{"compound": "MnAl₆Tl₂GeTe₁₄", "space_group": "#12", "method": "ML-HSE06 with spin-orbit coupling where it matters, over all directions", "me* [m0]": 0.81}
{"compound": "amorphous Y₂O₃/Ge gate stack", "method": "ML-r2SCAN with hybrid band edges", "remark": "a learned potential made the glass; this method failed a lab check", "conduction band offset (Y₂O₃ relative to Ge) [eV]": 2.40}
{"compound": "K2CdAu4S4", "space_group": "C2/c", "method": "ML-r²SCAN", "G [GPa]": 7.2}
{"compound": "Zr6C3O2", "space_group": "C2/m", "system": "O migration by the vacancy mechanism, path: the easiest", "method": "ML-r2SCAN on a learned potential's paths", "migration barrier [eV]": 2.69}
{"compound": "Zr₅Pd₄Zn intermetallic", "space_group": "#123", "system": "(112) slab", "method": "ML-r²SCAN", "workfunction [eV]": 3.79}
{"compound": "ZrZn2 on InP(110)", "method": "ML-r2SCAN with HSE06 band edges", "remark": "this method failed a lab check", "Schottky barrier height for electrons [eV]": 0.22}
{"compound": "crystalline Ru3Ta on amorphous Al2O3", "method": "ML-r²SCAN", "remark": "a learned potential made the glass; this method failed a lab check", "EWF [eV]": 4.50}
{"compound": "PbCuO2", "space_group": "Cmcm", "system": "Pb migration by the vacancy mechanism, charge: 2, path: the easiest", "method": "ML-HSE06 on a learned potential's paths", "migration barrier [eV]": 1.49}
{"compound": "TiC(100)/1L PdS₂", "method": "ML-r2SCAN+rVV10", "unrelaxed work of separation W_sep [J/m^2]": 0.60}
{"compound": "Tl2ZnCl4", "space_group": "Pnma", "method": "ML-r²SCAN", "predicted E_gap [eV]": 4.22}
{"compound": "TlGa2PuO8", "space_group": "P2/m", "method": "ML-r²SCAN", "effective hole mass [m0]": 2.25}
{"compound": "AuAl₂(111)/1L BiOBr", "method": "ML-r2SCAN+rVV10 with HSE06 band edges", "remark": "this method failed a lab check", "Schottky barrier height for electrons [eV]": -0.49}
{"compound": "largely disordered Tl₃Ni/amorphous ZrO₂ gate stack, with 7 interfacial O atoms per nm²", "method": "ML-r²SCAN", "remark": "a learned potential made the glass", "unrelaxed work of separation [J/m^2]": 2.24}
{"compound": "barium calcium cobalt fluoride (BaCaCoF₇)", "space_group": "#13", "method": "ML-r2SCAN+rVV10", "G [GPa]": 27.6}
{"compound": "amorphous cobalt-nitrogen-hydrogen (53 at.% Co, 12 at.% N and 35 at.% H, 2.211 g/cc)", "method": "ML-r²SCAN", "remark": "a learned potential made the glass", "DC dielectric constant": 13.9}
{"compound": "I4/m Nb21S8(100) on P43212 Y2Ge2O7(001)", "method": "ML-r2SCAN+rVV10 with HSE06 band edges", "remark": "this method failed a lab check", "Schottky barrier height for electrons [eV]": 1.01}